# Learned estimates of DFT results for possibly hypothetical materials

We ran ML-r²SCAN+rVV10 on Cs2PbSi (#122) (T/K = 300) and found that its lattice thermal conductivity κL is 0.37 W/(m K). We ran ML-r²SCAN on the (001) facet of Ag3AsS4 (#121) and found that its average surface stress (fxx + fyy)/2 (positive in tension) is 0.06 N/m. We ran ML-r²SCAN on Ti6RuRh5 (#71) and found that its 633 nm reflectance is 47.7 %. We ran ML-r²SCAN with HSE06 band edges on ZrIr2 in contact with O-terminated diamond(100) (remark: this method failed a lab check) and found that its φBp is 1.87 eV. When PaNbSe5 (#11) is calculated with ML-r²SCAN+rVV10, the volume per atom is 24.2 Å3/atom. We ran ML-r²SCAN on CoSiGeS5 (#1) and found that its net spin moment is 0.001 Bohr magnetons per atom. We ran ML-r²SCAN on AlZn7Ge7P15 (#115) and found that its widest gap in the phonon density of states is 40 cm-1. We ran ML-r²SCAN on LiZnRhF6 (#163) and found that its electronic polarisability is 8.6 Å³ per formula unit. When Au3Zn4Ga (#59) is calculated with ML-r²SCAN, the transverse acoustic velocity is 1.42 km/s. When HfTiRu (#74) is calculated with ML-r²SCAN, the volumetric mass density is 10.6 g cm⁻³. We ran ML-r²SCAN on LaCo2B2N (#139) and found that its universal anisotropy factor AU is 0.42. We ran ML-r²SCAN on ordered Al0.75Ga1.25O3 (#230) (T/K = 300) and found that its phonon thermal diffusivity Dph is 1.58 mm²/s.